Surrogate-model predictions

- α-Al2O3 in R-3c, Ga on Al's site next to N on O's site: ML-predicted HSE06 (remark: shallow levels aren't counted) +1/0 charge-state transition energy above the VBM 1.34 eV